Estimates, from a fitted model

# ML-estimated fundamental gap [eV]; ML-estimated atomic volume [Å^3]; ML-estimated incompressibility [GPa]; ML-estimated modulus of rigidity [GPa]
Sn0.3Te0.08Pb0.7Se0.92 = 0.10 29 49.5 25.2
SnTe0.9993I0.0007 = 0.22 32 38.1 21.8
BAsSe4 = 1.70 25 17.7 10.2
Li16Ta3ClO19 = 4.74 9.0 94 59
K0.1Cs1.9NaGdBr6 = 4.75 36 17.2 8.6
ZnCd3(SCl2)2 = 3.27 24 34.0 13.8
BeH2SO5 = 7.96 9.8 33.9 26.0
CaDy2Te4 = 1.42 33 41.6 20.3
Sr2SmTe5Ga = 1.17 33 34.6 17.2
Mg0.92Hg0.08H2Se2S8 [P2_1/c] = 2.31 23 13.2 8.2
K10Zn4Ge4O17 = 4.42 16.0 56 22.8
Ba2LaInSe5 = 2.31 30 42.2 21.7
Sn3S5 = 1.17 23 31.9 19.2
NaInTe1.2Mo0.8O6 = 3.59 14.8 48.8 25.5
Li0.15Ag0.85AlSe2 = 2.64 24 52 17.2
Cs2NaSbI6 = 1.79 45 12.3 6.6